Ni2HfO4 [Cmmm] by ML-r²SCAN+U+rVV10 → ΔHf -2.18 eV per atom
InLiTeSe [Cc], F replacing Te by ML-r²SCAN+rVV10 with HSE06 band edges (remark: further charges may be stable) → (1+/0) defect level above the top of the valence band 1.14 eV